Surrogate-model predictions:

ML-DFT-r2SCAN run on BaRhF₅ (barium rhodium fluoride) (space group P2₁2₁2₁) finished: ∂Eg/∂p = 20 meV/GPa
ML-r2SCAN+U run on Cu₂WTcO₆ (copper tungsten technetium oxide) (space group R-3) finished: ∂Eg/∂p = -3 meV/GPa
ML-r2SCAN+rVV10 run on CsRb7Te2S3 (space group C2) finished: ∂Eg/∂p = 79 meV/GPa
ML-DFT-r2SCAN run on IrRe₃I₁₂Br₄ (space group F-43m) finished: ∂Eg/∂p = -61 meV/GPa
ML-DFT-r2SCAN run on WZnSiN₄ (space group I2₁2₁2₁) finished: ∂Eg/∂p = 3 meV/GPa
ML-r2SCAN+U run on MnFeVP₂O₈F₂ (space group P-1) finished: ∂Eg/∂p = -14 meV/GPa
ML-r2SCAN+rVV10 run on MoBS₃ (space group P-3m1) finished: ∂Eg/∂p = -83 meV/GPa
ML-DFT-r2SCAN run on Ba₂Pt₃O₈ (barium platinum oxide) (space group P3m1) finished: ∂Eg/∂p = 9 meV/GPa
ML-r2SCAN+rVV10 run on SrScAgSe₃ (strontium scandium silver selenide) (space group Cmcm) finished: ∂Eg/∂p = -25 meV/GPa
ML-DFT-r2SCAN run on BaBSb4PdO11 (space group P1) finished: ∂Eg/∂p = -22 meV/GPa
ML-DFT-r2SCAN run on Sr₂NbN₃ (strontium niobium nitride) (space group Cmce) finished: ∂Eg/∂p = 6 meV/GPa
ML-DFT-r2SCAN run on LiBaZr2F11 (space group I4/m) finished: ∂Eg/∂p = 33 meV/GPa